Machine-learning estimates, not calculations

Compound; Functional; Remark; Work of separation [J/m²]
Sr(001)/B-ended ScB2(11−21); estimated r²SCAN+rVV10; this method has passed no lab check, and failed one on pairs that react; 2.3
F-43m GaN(110) on P42/mnm CoF2(100); estimated r²SCAN+rVV10; -; 2.67
Ti5Si3(10-10) on YAg(100); estimated r²SCAN+rVV10; -; 2.94
CdP2(110) on ZnO(10-10); estimated r²SCAN+rVV10; -; 0.99